crystal, theory, remark, electron Schottky barrier [eV]
tetragonal Mo5Si3(110)/rhombohedral Bi2Te3(0001), ML-r²SCAN+rVV10 with HSE06 band edges, this method failed a lab check, -0.6
trigonal PtSe2(0001)/orthorhombic Si2N2O(110), ML-r²SCAN+rVV10 with HSE06 band edges, this method failed a lab check, 4.7
"tetragonal NbGa3(112)/cubic Xe(100), lattice match 3", ML-r²SCAN+rVV10 with HSE06 band edges, this method failed a lab check, 3.0
cubic PrMg(110)/orthorhombic ZnSiN2(100), ML-r²SCAN+rVV10 with HSE06 band edges, this method failed a lab check; 4f levels left out, 2.3
cubic La(111)/orthorhombic Cu2CdSiSe4(010), ML-r²SCAN+rVV10 with HSE06 band edges, this method failed a lab check, 0.4
C2/m TaAs2(100) on I4122 CdAs2(100), ML-r²SCAN+rVV10 with HSE06 band edges, this method failed a lab check, 0.2
cubic LaNi2(100)/cubic CaF2(111), ML-r²SCAN+rVV10 with HSE06 band edges, this method failed a lab check, 2.1
cubic ScPt3(110)/cubic RuGe(100), ML-r²SCAN+rVV10 with HSE06 band edges, this method failed a lab check, 0.3
Cmmm Ta5B6(010) on Pnma BaSi2O5(100), ML-r²SCAN+rVV10 with HSE06 band edges, this method failed a lab check, 3.5
"P63/mmc Zr2InN(0001) on Fd-3m Si(110), fit 4", ML-r²SCAN+rVV10 with HSE06 band edges, this method failed a lab check, 0.4
Pm-3m NiAl(110) on Fm-3m YN(100), ML-r²SCAN+rVV10 with HSE06 band edges, this method failed a lab check, -0.1
cubic Al(100)/rhombohedral Ba3P2O8(01-15), ML-r²SCAN+rVV10 with HSE06 band edges, this method failed a lab check, 2.4
tetragonal TaAs(001)/hexagonal Ba4Ta2O9(0001), ML-r²SCAN+rVV10 with HSE06 band edges, this method failed a lab check, 3.1
Fm-3m TiN(100) on P-31m PbSb2O6(10-12), ML-r²SCAN+rVV10 with HSE06 band edges, this method failed a lab check, 0.4
cubic YH2(111)/orthorhombic ScAlN2(110) [wurtzite (10-10)], ML-r²SCAN+rVV10 with HSE06 band edges, this method failed a lab check, 1.3
P-6m2 TaN(10-10) on I4/mmm SnF4(001), ML-r²SCAN+rVV10 with HSE06 band edges, this method failed a lab check, 0.2
"TiSi2(010) [Cmcm]/cubic ZnTe(100), lattice match 2", ML-r²SCAN+rVV10 with HSE06 band edges, this method failed a lab check, 1.2
cubic HoAs(100)/rhombohedral BaTiO3(11-20), ML-r²SCAN+rVV10 with HSE06 band edges, this method failed a lab check; 4f levels left out, 0.2
cubic Pt(100)/cubic Ca3SnO(110), ML-r²SCAN+rVV10 with HSE06 band edges, this method failed a lab check, 0.6
cubic LaPd3(100)/orthorhombic MgGeN2(010), ML-r²SCAN+rVV10 with HSE06 band edges, this method failed a lab check, 2.0
cubic LaPd3(100)/hexagonal MgMoN2(10-10), ML-r²SCAN+rVV10 with HSE06 band edges, this method failed a lab check, 1.5
orthorhombic Cu3Al(001)/cubic CdF2(111), ML-r²SCAN+rVV10 with HSE06 band edges, this method failed a lab check, 0.2
"cubic LuPd(100)/cubic SrSe(100), lattice match 2", ML-r²SCAN+rVV10 with HSE06 band edges, this method failed a lab check, 0.5
hexagonal Ti5Si3(10-10)/tetragonal HfO2(001), ML-r²SCAN+rVV10 with HSE06 band edges, this method failed a lab check, 1.4
"tetragonal In(001)/cubic GaSb(100), lattice match 2", ML-r²SCAN+rVV10 with HSE06 band edges, this method failed a lab check, 0.6
cubic LaRh2(100)/trigonal Ge2As2Te5(0001), ML-r²SCAN+rVV10 with HSE06 band edges, this method failed a lab check, 0.2
hexagonal Ta2AlC(0001)/tetragonal BaHCl(001), ML-r²SCAN+rVV10 with HSE06 band edges, this method failed a lab check, 1.2
P6/mmm TaB2(10-12) on R-3m CuRhO2(11-20), ML-r²SCAN+rVV10 with HSE06 band edges, this method failed a lab check, 1.2
I4/mmm Pt2Si(101) on Amm2 BaTiO3(100), ML-r²SCAN+rVV10 with HSE06 band edges, this method failed a lab check, 0.5
rhombohedral B13C2(01-12)/cubic Lu2Ti2O7(100), ML-r²SCAN+rVV10 with HSE06 band edges, this method failed a lab check, 0.7
cubic Pt(111)/orthorhombic Cu3AsS4(110), ML-r²SCAN+rVV10 with HSE06 band edges, this method failed a lab check, 0.4
Fm-3m Au(100) on I-42d ZnCN2(100), ML-r²SCAN+rVV10 with HSE06 band edges, this method failed a lab check, 3.1